Te0.76Ta0.24O2.12 glass by ML-r2SCAN+rVV10 (remark: a learned potential made the glass) -> per-atom formation energy -1.60 eV per atom
Si7Ge (P-43m), (100) surface by ML-DFT-r2SCAN -> surface energy per unit area 1.46 J/m²
Ga2Pd4Y2La (C2/m, #12) by ML-DFT-r2SCAN -> plasma frequency ωp 3.48 eV
Sn3SiO5 (Cc) by ML-DFT-r2SCAN -> E_f -1.87 eV per atom
KSb0.25Nb0.75O3–PbSnO3 heterointerface on a (001) Ba0.5Pb0.5TiO3 substrate by an ML model of a dielectric-dependent hybrid + SOC (remark: this method failed a lab check) -> CBO (PbSnO3 relative to KNb0.75Sb0.25O3) 0.64 eV
ZrAg/CdSe(0001) interface by ML-DFT-r2SCAN -> interfacial energy -0.74 J/m²
Sn12Ge6Pt2AuF15 (P-6, #174) by ML-GW (G0W0 from r2SCAN) -> estimated bandgap energy 1.83 eV
β-Al1.25In0.5Ga0.25O3–β-Al1.5In0.25Ga0.25O3 heterointerface on a (010) β-AlIn0.5Ga0.5O3 substrate by an ML model of a dielectric-dependent hybrid + SOC (remark: this method failed a lab check) -> VBO (β-Al1.25In0.5Ga0.25O3 relative to β-Al1.5In0.25Ga0.25O3) 0.03 eV
Sc3MnNi3Si2 (P-62m), neutral Ni vacancy, Ni-rich by ML-DFT-r2SCAN -> defect formation energy 1.49 eV
tetragonal ZrS(001) on top of 4H SiC(10-10) by ML-r2SCAN+rVV10 with HSE06 band edges (remark: this method failed a lab check) -> Schottky barrier height for electrons 1.54 eV
In2Pt2Te5 (P63/mmc, #194), (10-18) face by ML-DFT-r2SCAN -> work function φ 4.74 eV
Nb2Ba5O9Cl2 (P63/mmc, #194) by ML-DFT-HSE06 -> estimated bandgap energy 4.96 eV
Al0.85La0.13Si0.02O1.51 glass by ML-r2SCAN+rVV10 (remark: a learned potential made the glass) -> density (d) 3.70 g cm⁻³
β-Al0.5In0.25Ga1.25O3–β-Ga1.25Al0.75O3 heterointerface on a (010) β-Al1.5Ga0.5O3 substrate by an ML model of a dielectric-dependent hybrid + SOC (remark: this method failed a lab check) -> VBO (β-Al0.5In0.25Ga1.25O3 relative to β-Al0.75Ga1.25O3) 0.16 eV
1L-Bi2Se3 supported on Zn(0001) by ML-r2SCAN+rVV10 with HSE06 band edges (remark: this method failed a lab check) -> Schottky barrier height for electrons -0.78 eV
Al16Ga15ScAs32 (I-42m, #121), (312) face by ML-DFT-r2SCAN -> VBM depth below vacuum 5.37 eV